Estimated by a model fitted to DFT

Crystal & Symmetry & Case & Theory & Result \\
\hline
4H-SiC & - & extra, interstitial F atom beside a vacant C site & ML-HSE06 & binding energy of the -1 complex 1.97 eV \\
diamond cubic Si & Fd-3m & Al on Si's site next to vanadium (V, which isn't a vacancy) on Si's site & ML-predicted HSE06 hybrid DFT & association energy (Al$_\text{Si}$[-] + vanadium$_\text{Si}$[+] -> (Al$_\text{Si}$–vanadium$_\text{Si}$)[0], energy released on pairing) 0.86 eV \\
quartz (SiO2) & P3221 & interstitial H beside substitutional Ga on the Si sublattice & ML-HSE06 & complex binding energy for total charge +1 0.66 eV \\
α-Al2O3 & - & beryllium substituting for aluminum paired with magnesium on the aluminum site & ML-predicted HSE06 & charge-conserving binding energy for Be_Al(-1) + Mg_Al(-1) → Be_Al–Mg_Al(-2) -0.45 eV \\
β-Si3N4 & P63/m & single O interstitial directly beside Ta on the Si sublattice & ML-estimated HSE06 & energy gain upon Ta_Si(0) + O_i(-2) → Ta_Si–O_i(-2) 1.08 eV \\
HfZrO4 & Pc & Al on Zr's site next to Re on Hf's site, an ordered alloy & ML-estimated HSE06 & binding energy of the complex formed via Al_Zr(-1) + Re_Hf(-5) → Al_Zr–Re_Hf(-6) -0.33 eV \\
diamond-cubic Ge & Fd-3m & 1NN complex of the O_i defect with an extra O atom between lattice sites & estimated HSE06 & complex binding energy, O_i(0) + O_i(0) → O_i–O_i(0) 0.6 eV \\
h-BN & P63/mmc & interstitial Ni atom next to a single C interstitial & surrogate HSE06 & binding energy for all-neutral constituents 2.23 eV \\
SiGe, ordered as zinc blende (the real alloy is random) & - & lanthanum replacing a silicon atom beside arsenic in place of one silicon atom & surrogate HSE06 & neutral-state association energy 1.08 eV \\
In0.5Ga0.5As, with In and Ga in alternate (001) planes (the real alloy is mostly random) & - & C substituting for In immediately neighbouring Te substituting for As & ML-estimated HSE06 & binding energy with the Fermi level at the valence band's top -0.13 eV \\
InGaZnO4 & P2/m & Fe_Ga-N_O complex, an ordered alloy & ML-estimated HSE06 & binding energy (Fermi level at the conduction band's bottom) -0.23 eV \\
monoclinic Ga2O3 & - & Sb at a site normally held by Ga immediately neighbouring substitutional W on the Ga site & estimated HSE06 & fixed-charge binding energy (q = +4) -1.31 eV \\